{"formula": "amorphous Ni72Ca15Al13 oxide", "xc": "ML-r2SCAN+rVV10", "remark": "a learned potential made the glass", "per-atom formation energy [eV atom⁻¹]": -1.97}
{"formula": "W-Zr-Ta-O glass (cation ratio W:Zr:Ta = 74:19:7)", "xc": "ML-r2SCAN+rVV10", "remark": "a learned potential made the glass", "per-atom formation energy [eV atom⁻¹]": -2.50}
{"formula": "(Ti₀.₄₅Zr₀.₃₃Si₀.₂₂)O₂ glass", "xc": "ML-r2SCAN+rVV10", "remark": "a learned potential made the glass", "per-atom formation energy [eV atom⁻¹]": -3.33}
{"formula": "amorphous Hf78H22 at 2.053 g/cm³", "xc": "ML-r2SCAN+rVV10", "remark": "a learned potential made the glass", "per-atom formation energy [eV atom⁻¹]": -0.08}
{"formula": "Ti-Y-Zr-Ta-O glass (cation ratio Ti:Y:Zr:Ta = 43:29:16:12)", "xc": "ML-r2SCAN+rVV10", "remark": "a learned potential made the glass", "per-atom formation energy [eV atom⁻¹]": -3.53}
{"formula": "Se-S-Ti-Si glass (17 at.% S, 13 at.% Ti and 11 at.% Si, balance Se)", "xc": "ML-r2SCAN+rVV10", "remark": "a learned potential made the glass", "per-atom formation energy [eV atom⁻¹]": -0.53}
{"formula": "glassy W-Ti-P-Ta (18 at.% Ti, 13 at.% P and 7 at.% Ta, balance W)", "xc": "ML-r2SCAN", "remark": "a learned potential made the glass", "per-atom formation energy [eV atom⁻¹]": 0.05}
{"formula": "Al-Ba-Ti-O glass (cation ratio Al:Ba:Ti = 64:22:14)", "xc": "ML-r2SCAN+rVV10", "remark": "a learned potential made the glass", "per-atom formation energy [eV atom⁻¹]": -3.27}
{"formula": "Hf₃₁La₄.₇Al₃.₅O₃₃.₄N₂₇.₃ glass", "xc": "ML-r2SCAN+rVV10", "remark": "a learned potential made the glass", "per-atom formation energy [eV atom⁻¹]": -2.77}
{"formula": "glassy Ni-B (5 at.% B, balance Ni, 2.412 g/cc)", "xc": "ML-r2SCAN+rVV10", "remark": "a learned potential made the glass", "per-atom formation energy [eV atom⁻¹]": 0.22}
{"formula": "Zr-Hf-Nb-O glass (cation ratio Zr:Hf:Nb = 51:30:19)", "xc": "ML-r2SCAN+rVV10", "remark": "a learned potential made the glass", "per-atom formation energy [eV atom⁻¹]": -3.51}
{"formula": "B-Al-P-O glass (cation ratio B:Al:P = 53:26:21)", "xc": "ML-r2SCAN+rVV10", "remark": "a learned potential made the glass", "per-atom formation energy [eV atom⁻¹]": -2.65}
{"formula": "La-Ca-O glass (cation ratio La:Ca = 86:14)", "xc": "ML-r2SCAN+rVV10", "remark": "a learned potential made the glass", "per-atom formation energy [eV atom⁻¹]": -3.56}
{"formula": "amorphous Mg46Co23Sn31", "xc": "ML-r2SCAN", "remark": "a learned potential made the glass", "per-atom formation energy [eV atom⁻¹]": 0.10}
{"formula": "glassy Ni-Ta-Si (30 at.% Ta and 9 at.% Si, balance Ni)", "xc": "ML-r2SCAN", "remark": "a learned potential made the glass", "per-atom formation energy [eV atom⁻¹]": -0.23}
{"formula": "amorphous In73Sn22Na5 oxide", "xc": "ML-r2SCAN+rVV10", "remark": "a learned potential made the glass", "per-atom formation energy [eV atom⁻¹]": -1.78}
{"formula": "amorphous Se78Zn22 oxide", "xc": "ML-r2SCAN+rVV10", "remark": "a learned potential made the glass", "per-atom formation energy [eV atom⁻¹]": -1.18}
{"formula": "amorphous Sn64Al17Si12In7 oxide", "xc": "ML-r2SCAN+rVV10", "remark": "a learned potential made the glass", "per-atom formation energy [eV atom⁻¹]": -2.09}
{"formula": "Ge-Ga-Se glass (24 at.% Ga and 22 at.% Se, balance Ge)", "xc": "ML-r2SCAN+rVV10", "remark": "a learned potential made the glass", "per-atom formation energy [eV atom⁻¹]": -0.09}
{"formula": "amorphous In66Zn23Ga11 oxide", "xc": "ML-r2SCAN+rVV10", "remark": "a learned potential made the glass", "per-atom formation energy [eV atom⁻¹]": -1.75}
{"formula": "glassy Fe-Ni-Ta-W (15 at.% Ni, 13 at.% Ta and 7 at.% W, balance Fe)", "xc": "ML-r2SCAN", "remark": "a learned potential made the glass", "per-atom formation energy [eV atom⁻¹]": 0.15}
{"formula": "amorphous Si64B36 oxynitride with 37% N", "xc": "ML-r2SCAN+rVV10", "remark": "a learned potential made the glass", "per-atom formation energy [eV atom⁻¹]": -2.05}
{"formula": "Si-B-Y-O glass (cation ratio Si:B:Y = 43:29:28)", "xc": "ML-r2SCAN+rVV10", "remark": "a learned potential made the glass", "per-atom formation energy [eV atom⁻¹]": -3.11}
{"formula": "Si-Ba-B-O glass (cation ratio Si:Ba:B = 53:30:17)", "xc": "ML-r2SCAN+rVV10", "remark": "a learned potential made the glass", "per-atom formation energy [eV atom⁻¹]": -3.04}
{"formula": "La-Ta-Al-Hf-O glass (cation ratio La:Ta:Al:Hf = 47:23:17:13)", "xc": "ML-r2SCAN+rVV10", "remark": "a learned potential made the glass", "per-atom formation energy [eV atom⁻¹]": -3.54}
{"formula": "amorphous Hf91Fe9 oxide", "xc": "ML-r2SCAN+rVV10", "remark": "a learned potential made the glass", "per-atom formation energy [eV atom⁻¹]": -3.61}
{"formula": "Ta-Si-Hf-O glass (cation ratio Ta:Si:Hf = 38:38:24)", "xc": "ML-r2SCAN+rVV10", "remark": "a learned potential made the glass", "per-atom formation energy [eV atom⁻¹]": -3.14}
{"formula": "amorphous Ti78Ba12Ni10 oxide", "xc": "ML-r2SCAN+rVV10", "remark": "a learned potential made the glass", "per-atom formation energy [eV atom⁻¹]": -3.24}
{"formula": "amorphous Sb69Zr16Sn15 oxide", "xc": "ML-r2SCAN+rVV10", "remark": "a learned potential made the glass", "per-atom formation energy [eV atom⁻¹]": -1.83}
{"formula": "amorphous Fe26Co53B21", "xc": "ML-r2SCAN", "remark": "a learned potential made the glass", "per-atom formation energy [eV atom⁻¹]": 0.01}
{"formula": "Al₃₂.₇Hf₉.₈O₃₅.₁N₂₂.₄ glass", "xc": "ML-r2SCAN+rVV10", "remark": "a learned potential made the glass", "per-atom formation energy [eV atom⁻¹]": -2.54}
{"formula": "amorphous Fe72Si13P15", "xc": "ML-r2SCAN", "remark": "a learned potential made the glass", "per-atom formation energy [eV atom⁻¹]": -0.14}